Estimated by a model fitted to DFT

ML-estimated r2SCAN+rVV10 run on Ce(001) on HfSi(210) (FeB structure) (remark: this method has passed no lab check, and failed one on pairs that react) finished: work of separation W_sep = 2.46 J/m^2
ML-estimated r2SCAN+rVV10 run on rutile-type IrO2(110) on a rhombohedral RbNdS2(10-14) substrate (remark: this method failed a lab check: work of separation) finished: work of separation W_sep = 1.28 J/m^2
ML-estimated r2SCAN+rVV10 run on hexagonal SrIn2P2(0001) on a cubic CdS(111)A substrate finished: work of separation W_sep = 1.05 J/m^2
ML-estimated r2SCAN+rVV10 run on rutile-structured IrO2(110) with a Sr(111) overlayer (remark: this method has passed no lab check, and failed one on pairs that react) finished: work of separation W_sep = 3.53 J/m^2
ML-estimated r2SCAN+rVV10 run on orthorhombic TiGe2(001) on a Mn5Si3-type Y5Si3(0001) substrate finished: work of separation W_sep = 2.3 J/m^2
ML-estimated r2SCAN+rVV10 run on Im-3m Mo(110) on P21/m HfSe3(001) (remark: this method failed a lab check: work of separation) finished: work of separation W_sep = 2.13 J/m^2
ML-estimated r2SCAN+rVV10 run on CuAu-I-type MnPt(001) on a body-centered cubic Nb(110) substrate finished: work of separation W_sep = 4.44 J/m^2
ML-estimated r2SCAN+rVV10 run on 413 MAX phase AlTi4N3(0001) on a face-centered cubic Au(111) substrate finished: work of separation W_sep = 4.64 J/m^2
ML-estimated r2SCAN+rVV10 run on trigonal ZrS2(0001) on a B1 KF(100) substrate finished: work of separation W_sep = 0.19 J/m^2
ML-estimated r2SCAN+rVV10 run on orthorhombic ScSi(001) on an α-GaGeTe(0001) substrate (remark: this method failed a lab check: work of separation) finished: work of separation W_sep = 0.47 J/m^2
ML-estimated r2SCAN+rVV10 run on P63/mmc ScTe(10-10) on I4/m Nb4N5(100) finished: work of separation W_sep = 1.25 J/m^2
ML-estimated r2SCAN+rVV10 run on cubic FeNi3(110) on an orthorhombic IrGe(001) substrate finished: work of separation W_sep = 3.48 J/m^2
ML-estimated r2SCAN+rVV10 run on orthorhombic Pd3Te2(010) on a L12 ScRh3(110) substrate finished: work of separation W_sep = 3.22 J/m^2
ML-estimated r2SCAN+rVV10 run on F-43m CdSe(110) on Pnma CaTiO3(100) finished: work of separation W_sep = 0.47 J/m^2
ML-estimated r2SCAN+rVV10 run on Fm-3m ZrN(100) on P6322 Ni3N(0001) finished: work of separation W_sep = 3.25 J/m^2
ML-estimated r2SCAN+rVV10 run on Im-3m Cs(110) on P6/mmm MgB2(10-11) finished: work of separation W_sep = 0.7 J/m^2
ML-estimated r2SCAN+rVV10 run on P63/mmc Tm(0001) on Pm-3m SrZrO3(100) (remark: this method failed a lab check: work of separation) finished: work of separation W_sep = 2.16 J/m^2
ML-estimated r2SCAN+rVV10 run on trigonal Li2ZrF6(10-11) on an orthorhombic Na2PtO2(011) substrate finished: work of separation W_sep = 0.33 J/m^2
ML-estimated r2SCAN+rVV10 run on P4/mmm MnPt(101) on Pnma GdScO3(110) (remark: this method failed a lab check: work of separation) finished: work of separation W_sep = 1.49 J/m^2
ML-estimated r2SCAN+rVV10 run on Sn-terminated orthorhombic perovskite-structured SrSnO3(010) with a CuAu(101) overlayer (remark: this method failed a lab check: a work of adhesion's change between two substrates) finished: work of separation W_sep = 1.3 J/m^2
ML-estimated r2SCAN+rVV10 run on Fm-3m Ag(100) on I4/mmm TaNi2(110) finished: work of separation W_sep = 2.88 J/m^2
ML-estimated r2SCAN+rVV10 run on R-3m Sr2NI(0001) on Fm-3m HgF2(111) finished: work of separation W_sep = 0.29 J/m^2
ML-estimated r2SCAN+rVV10 run on D0a Cu3Al(021) on a cubic NdSe(100) substrate finished: work of separation W_sep = 1.79 J/m^2
ML-estimated r2SCAN+rVV10 run on zircon-type HfSiO4(100) on a rhombohedral SrUO4(01-12) substrate finished: work of separation W_sep = 1 J/m^2
ML-estimated r2SCAN+rVV10 run on Pm-3m CoAl(110) on P4/mbm YB4(100) finished: work of separation W_sep = 2.59 J/m^2
ML-estimated r2SCAN+rVV10 run on tetragonal CuGaS2(110) on a cubic pyrochlore Ca2Ta2O7(110) substrate finished: work of separation W_sep = 0.73 J/m^2
ML-estimated r2SCAN+rVV10 run on P63/mmc Nd(0001) on Pm-3m MgPd(111) finished: work of separation W_sep = 2.66 J/m^2
ML-estimated r2SCAN+rVV10 run on tetragonal Y2Ge2O7(001) on a rhombohedral KLaTe2(10-14) substrate finished: work of separation W_sep = 0.92 J/m^2
ML-estimated r2SCAN+rVV10 run on F-43m CdSe(110) on C2/m HgCdO2(11-1) finished: work of separation W_sep = 0.55 J/m^2
ML-estimated r2SCAN+rVV10 run on cubic LaRh2(111) on an orthorhombic perovskite GdGaO3(110) substrate (remark: this method failed a lab check: work of separation) finished: work of separation W_sep = 2.54 J/m^2
ML-estimated r2SCAN+rVV10 run on anti-rutile-structured Ti2N(101) with a Na(110) overlayer (remark: this method has passed no lab check, and failed one on pairs that react) finished: work of separation W_sep = 1.05 J/m^2
ML-estimated r2SCAN+rVV10 run on Ia-3 AgSbF6(100) on Fm-3m KCl(100) finished: work of separation W_sep = 0.5 J/m^2